Approximate values from a learned model for known or invented materials (not calculations).

Dy4Be4Fe3B4Ru (No. 107) / ML-DFT-r2SCAN / room-temperature resistivity: 69 μΩ·cm
Al4AuPt3Y2 (No. 2) / ML-PBEsol + SOC / room-temperature resistivity: 36.0 μΩ·cm
Pd7Ni3Al26Ca3 (No. 160) / ML-DFT-r2SCAN / room-temperature resistivity: 19.4 μΩ·cm
PmGe2RhAu (Immm) / ML-DFT-r2SCAN / room-temperature resistivity: 35.7 μΩ·cm
Ag4Cu4Sc3Y15C3 (No. 99) / ML-DFT-r2SCAN / room-temperature resistivity: 115 μΩ·cm
CuCr2Se4 (Fd-3m) / ML-DFT-PBEsol / room-temperature resistivity: 76 μΩ·cm
titanium monocarbide (No. 225) / ML-PBEsol + SOC / room-temperature resistivity: 12.1 μΩ·cm
Ba4Te3 (No. 65) / ML-DFT-PBEsol / room-temperature resistivity: 67 μΩ·cm
InPdTh (No. 189) / ML-DFT-r2SCAN / room-temperature resistivity: 49 μΩ·cm
Au5Ag (No. 189) / ML-DFT-r2SCAN / room-temperature resistivity: 4.16 μΩ·cm
BiPtAc (No. 62) / ML-PBEsol + SOC / room-temperature resistivity: 80 μΩ·cm
SmMgGe (P4/nmm) / ML-DFT-PBEsol / room-temperature resistivity: 45.0 μΩ·cm
Au3Sc2N (No. 164) / ML-DFT-r2SCAN / room-temperature resistivity: 32.0 μΩ·cm
Pd9Sb2Te (No. 15) / ML-PBEsol + SOC / room-temperature resistivity: 35.9 μΩ·cm
YPd5As (No. 123) / ML-DFT-r2SCAN / room-temperature resistivity: 16.6 μΩ·cm
Au3Cu2Ge (No. 123) / ML-DFT-r2SCAN / room-temperature resistivity: 14.3 μΩ·cm